Estimates for ideal, clean interfaces

formula	method	remark	work of separation [J/m2]
orthorhombic zirconium digermanide (010)/orthorhombic ruthenium diphosphide (101) stack	ML-r2SCAN+rVV10	this method failed a lab check: work of separation	3.2